Values estimated by a neural network for possibly hypothetical materials.

We ran ML-r2SCAN meta-GGA on ordered Mo0.5W0.5S3 (Cmce) and found that its αV/3 at room temperature is 9.6 ppm/K.

We ran ML-HSE06 hybrid DFT on Te on Mg's site in MgBeTe2 (I-42d) (remark: further charges may be stable) and found that its (+1/0) defect level above the top of the valence band is 0.67 eV.

We ran ML-r2SCAN meta-GGA on melt-quenched amorphous Zr40Mo7B53 (remark: a learned potential made the glass) and found that its formation energy is -0.45 eV/atom.

When NbFePt2(110) (Cmcm) is calculated with ML-r2SCAN meta-GGA, the WF is 4.61 eV.

When YAc3Sr4O10 (P1) is calculated with ML-r2SCAN meta-GGA, the εs is 19.9.

We ran ML-HSE06+SOC on the junction between InAsP (P content 62.5%) and InAs (substrate: InP(110)) (remark: this method failed a lab check) and found that its valence band offset of InAs0.375P0.625 with respect to InAs is -0.37 eV.

We ran ML-r2SCAN meta-GGA on SnRhGaSi (Pmm2) and found that its E_form is -0.26 eV/atom.

We ran ML-r2SCAN+rVV10 on Ru(10-11)/HfSe2 monolayer and found that its unrelaxed work of adhesion is 1.45 J/m2.

We ran ML-r2SCAN+rVV10 with HSE06 band edges on zinc on the yttrium site (Zn_Y) in YCuTe2 (P3m1) (in the growth that favours it most) (remark: further charges may be stable) and found that its midgap formation energy is 0.32 eV.

We ran ML-r2SCAN meta-GGA on a TaV2/ZnO(10-10) Schottky contact and found that its specific interfacial energy is -0.47 J/m2.

We ran ML-r2SCAN+rVV10 with HSE06 band edges on Fm-3m Rb2S(111) with a Cmcm V2B3(010) overlayer (remark: this method failed a lab check) and found that its Schottky barrier height for electrons is -0.12 eV.

We ran ML-r2SCANh on Cs2LaLuMo3O13 (P-1) and found that its εs is 9.4.